A fitted model's guesses for materials that may not exist.

ML-r2SCAN+rVV10 with HSE06 band edges run on titanium carbide (100) (Fm-3m)/calcium dialuminate (100) (C2/c) interface (remark: this method failed a lab check) finished: ΦBn = 2.49 eV
ML-r2SCAN+rVV10 run on C12H18Br2N2O2 in P-1 finished: hole effective mass = 6.7 m_0
ML-r2SCAN run on AlC3Ta2Y2(10-11) slab in P63mc finished: surface energy σ = 1.92 J/m²
ML-r2SCAN run on ZrTi2H4 in Fd-3m, (110) surface finished: surface energy σ = 1.90 J/m²
ML-r2SCAN+rVV10 run on Cs5Nb2Se4Cl9 in Immm (remark: without LO-TO splitting) finished: highest optical phonon frequency at Γ = 394 cm-1
ML-RPBE run on HfSe in P4/nmm, (111) surface finished: RPBE adsorption energy of N = -1.60 eV
ML-r2SCAN run on Fe4GaIr3(30-31) slab in P-6m2 finished: ΔE_O* (r2SCAN) = -0.56 eV
ML-r2SCAN run on V3B2/6H-SiC (000-1) metal-semiconductor junction finished: interface energy = 2.72 J/m²
ML-r2SCAN run on Ba2Ca6P in Fm-3m finished: ωp = 1.85 eV
ML-r2SCAN with hybrid band edges run on interface between a-Al0.5Sr0.5O0.91N0.23 and 4H-SiC (remark: a learned potential made the glass; this method failed a lab check) finished: conduction-band offset (Al0.5Sr0.5O0.91N0.23 minus 4H-SiC) = 0.20 eV
ML-r2SCAN run on Pr2Rh3Si in R-3m finished: modulus of elasticity in shear = 45.4 GPa
ML-r2SCAN+rVV10 with HSE06 band edges run on dinickel boride (110) (I4/mcm)/molybdenum diselenide (0001) (P63/mmc) interface (remark: this method failed a lab check) finished: ΦBn = 0.56 eV
ML-r2SCAN run on Sr-doped Ru at 800 K finished: free energy of solute segregation to grain boundaries = -1.65 eV
ML-PBEsol run on In3NbTi in Cmcm finished: resistivity ρ at 300 K = 45.5 uOhm cm
ML-r2SCAN run on crystalline Hf3TaN4 on amorphous HfO2 with 4.5 O/nm² between them (remark: a learned potential made the glass) finished: unrelaxed W_sep = 5.43 J/m²
ML-DD-RSH-CAM run on LaNbO4 in C2/c, point defect V_O (remark: further charges may be stable) finished: trap level Et − Ev (+/0) = 4.70 eV
ML-r2SCAN with HSE06 band edges run on As3Be2Ge2P in C2, point defect Ge_Be, in the growth limit that most favours this defect (remark: further charges may be stable) finished: formation energy ΔEf with the Fermi level at the center of the bandgap = 1.25 eV
ML-r2SCAN+rVV10 run on lithium (110) (Im-3m) on top of Ti3B2 (110) (P4/mbm), lattice match 4 (remark: this method failed a lab check) finished: work of separation per unit area = 2.16 J/m²
ML-r2SCAN+rVV10 run on C15H10LiN5O4 in P21 finished: E_form = -0.17 eV per atom
ML-r2SCAN run on As2BeGaLi in C2/m finished: E_form = -0.45 eV per atom
ML-r2SCAN run on ordered TbSe0.5S0.5(0001) slab in R-3m finished: surface energy σ = 1.18 J/m²
ML-r2SCAN run on RhSi2V2 in P4/mbm finished: bulk modulus K = 181 GPa
ML-r2SCAN run on BeIn2S4 in I-4 finished: ε∞ = 5.60
ML-r2SCAN run on Sn4Th7 in R-3m finished: E_form = -0.51 eV per atom